amorphous 75.3SnO2–17.2WO3–7.5Ga2O3 (mol%) / ML-r2SCAN+rVV10 (remark: a learned potential made the glass) / tensile modulus 110 GPa
Zn70La21Cu9 glass / ML-r2SCAN meta-GGA (remark: a learned potential made the glass; the modulus is about 15% above a fully relaxed glass's) / tensile modulus 57 GPa
Fe54B24Co22 glass / ML-r2SCAN meta-GGA (remark: a learned potential made the glass; the modulus is about 15% above a fully relaxed glass's) / tensile modulus 187 GPa
amorphous Ni68W32 oxide / ML-r2SCAN+rVV10 (remark: a learned potential made the glass) / tensile modulus 65 GPa
amorphous Si20Sb20Te60 / ML-r2SCAN+rVV10 (remark: a learned potential made the glass) / tensile modulus 18.1 GPa
amorphous P22Se26S52 / ML-r2SCAN+rVV10 (remark: a learned potential made the glass) / tensile modulus 11.9 GPa
amorphous Ge34Ga3S33Ba30 / ML-r2SCAN+rVV10 (remark: a learned potential made the glass) / tensile modulus 34.4 GPa
amorphous In22Ge16Se32Te30 / ML-r2SCAN+rVV10 (remark: a learned potential made the glass) / tensile modulus 26.1 GPa
amorphous 33.3In2O3–30.7HfO2–25.3SiO2–10.7GeO2 (mol%) / ML-r2SCAN+rVV10 (remark: a learned potential made the glass) / tensile modulus 103 GPa
amorphous In12Sb12Nb47S29 / ML-r2SCAN+rVV10 (remark: a learned potential made the glass) / tensile modulus 84 GPa
amorphous 87B2O3–13Ta2O5 (mol%) / ML-r2SCAN+rVV10 (remark: a learned potential made the glass) / tensile modulus 40.4 GPa
amorphous Si0.55B0.19Mg0.13Al0.13O0.717N0.662 / ML-r2SCAN+rVV10 (remark: a learned potential made the glass) / tensile modulus 141 GPa